Machine-learning estimates, not calculations

Formula  Space group  System  Functional  Migration barrier [eV]
ordered ferroelectric Hf₀.₅Zr₀.₅O₂  Pc  interstitial Fe (Feᵢ) diffusion, q=+2  surrogate DFT (r2SCAN)  2.27
Mo  Im-3m  Ca migration by the vacancy mechanism, bcc, on Mo's site, paired with a vacancy of Mo  ML-predicted DFT (r2SCAN)  1.63
fluorite-type nickel disilicide  Fm3̄m  diffusion of the Ba_{Ni}-V_{Ni} complex  surrogate DFT (r2SCAN)  3.39
bulk 2H-tungsten(IV) sulfide  P6₃/mmc  interstitial Ga (Gaᵢ) diffusion, q=-1  ML-predicted DFT (r2SCAN)  1.18